Q: What does ML-hybrid DFT (HSE06) give for a substitutional Ba impurity at the Ag site in tetragonal Ag1 In1 Se2 in I4̄2d (remark: further charges may be stable)?
A: The donor level (+/0) above Ev is 0.92 eV.

Q: What does ML-DD-RSH-CAM give for a K-on-Li antisite defect in triclinic K5 Li3 Mo4 O16 in P1 (remark: further charges may be stable)?
A: The donor level (+/0) above Ev is 2.84 eV.

Q: What does ML-r2SCAN with HSE06 band edges give for Li at an interstitial site in rhombohedral Mg1 N2 Zr1 in R3̄m (remark: further charges may be stable)?
A: The donor level (+/0) above Ev is 2.02 eV.

Task: estimate the ML-hybrid DFT (HSE06) result for Ca on Sr's site in SrTiTeO5 in C2/c (remark: further charges may be stable).
Answer: donor level (+/0) above Ev 0.51 eV

Q: What does ML-r2SCAN with HSE06 band edges give for a substitutional F impurity at the O site in tetragonal Ba2 O4 Zr1 in I4/mmm (remark: further charges may be stable)?
A: The donor level (+/0) above Ev is 4.63 eV.

Q: What does ML-r2SCAN with HSE06 band edges give for a substitutional P impurity at the S site in monoclinic La5 N1 O2 S4 in C2/m (remark: further charges may be stable)?
A: The donor level (+/0) above Ev is 0.77 eV.

Q: What does ML-hybrid DFT (HSE06) give for a substitutional Sr impurity at the Ag site in trigonal Ag1 Al1 Cd1 F6 in P3̄1c (remark: further charges may be stable)?
A: The donor level (+/0) above Ev is 3.91 eV.

Q: What does ML-r2SCAN with HSE06 band edges give for a substitutional P impurity at the N site in monoclinic Ga1 Ge1 N1 Sr2 in P2₁/m (remark: further charges may be stable)?
A: The donor level (+/0) above Ev is 0.01 eV.

Q: What does ML-hybrid DFT (HSE06) give for Sb vacancy in Cs3InSb2 in Immm (remark: further charges may be stable)?
A: The donor level (+/0) above Ev is 0.95 eV.

Q: What does ML-r2SCAN with HSE06 band edges give for an O vacancy in hexagonal Al1 Na1 O2 in P6₃/mmc (remark: further charges may be stable)?
A: The donor level (+/0) above Ev is 4.16 eV.

Q: What does ML-r2SCAN with HSE06 band edges give for a substitutional Ti impurity at the Cu site in monoclinic Cu2 Se3 Si1 in Cc (remark: further charges may be stable)?
A: The donor level (+/0) above Ev is 1.05 eV.

Q: What does ML-DD-RSH-CAM give for a N vacancy in orthorhombic C₁₅H₉N in Fdd2 (remark: further charges may be stable)?
A: The donor level (+/0) above Ev is 0.73 eV.

Task: estimate the ML-r2SCAN with HSE06 band edges result for an O self-interstitial in tetragonal O4 Sr1 Te1 in P4/nbm (remark: further charges may be stable).
Answer: donor level (+/0) above Ev 1.69 eV

Q: What does ML-DD-RSH-CAM give for a P-on-Cs antisite defect in rhombohedral Cs1 Na2 P11 in R32 (remark: further charges may be stable)?
A: The donor level (+/0) above Ev is 0.92 eV.

Q: What does ML-hybrid DFT (HSE06) give for O on N's site in InY2N3 in Cmc21 (remark: further charges may be stable)?
A: The donor level (+/0) above Ev is 2.21 eV.

Task: estimate the ML-hybrid DFT (HSE06) result for a substitutional Ce impurity at the Ba site in orthorhombic Ba1 O3 Ti1 in Pnma (remark: further charges may be stable).
Answer: donor level (+/0) above Ev 3.74 eV